# A fitted model's guesses for real and hypothetical materials (not calculations)

## wurtz-stannite Cu$_2$CdSiS$_4$, substitutional Mg on the Cu site (Mg$_{Cu}$)
ML-HSE06 results
remark: further charges may be stable
(1+/0) level relative to the valence band maximum: 2.29 eV

## VOF$_3$ (space group P2$_1$/c), H interstitial (H$_{i}$)
ML-DD-RSH-CAM results
remark: further charges may be stable
(1+/0) level relative to the valence band maximum: 4.28 eV